Neural-network predictions for possibly hypothetical materials (not simulated directly):

According to ML-r²SCAN, the (332) surface of ScCo9Si4 in I4/mcm has a WF of 4.40 eV.

At the ML model of a dielectric-dependent hybrid + spin-orbit coupling level, the β-Al₀.₅In₀.₂₅Ga₁.₂₅O₃/β-AlIn₀.₅Ga₀.₅O₃ interface, (2̄01) orientation, at the in-plane lattice constant of β-AlGaO₃ (remark: this method failed a lab check) shows a conduction band offset (β-AlIn₀.₅Ga₀.₅O₃ relative to β-Al₀.₅In₀.₂₅Ga₁.₂₅O₃) of -0.03 eV.

According to ML-r²SCAN, Er₅Ge₃N in P6₃/mcm, hexagonal has a room-temperature resistivity of 126 uOhm cm.

At the ML model of a learned potential level, amorphous Ge20Te80 shows a ρ of 5.40 g/cm^3.

According to ML-r2SCAN+rVV10 with HSE06 band edges, the point defect Va_{Na} in NaBSe₃ in Ibca, orthorhombic (remark: further charges may be stable) has a (0/-) acceptor level above the valence band of 0.37 eV.

According to ML-r²SCAN, ReW₇Y₁₆O₄₈ in P1, triclinic (temperature: 300) has an isotopically pure average lattice thermal conductivity at 300 K (r2SCAN, BTE) of 2.99 W/(m K).

According to ML-r²SCAN, a-ZrO₂ with a crystalline ZrC overlayer (remark: a learned potential made the glass; this method failed a lab check) has a WF_eff of 4.39 eV.

According to ML-r2SCAN, quasi-harmonic to first order, Ta₄SiC₂ in Cmcm, orthorhombic has a mean linear thermal expansion coefficient at 300 K from r2SCAN of 5.8 ×10⁻⁶ K⁻¹.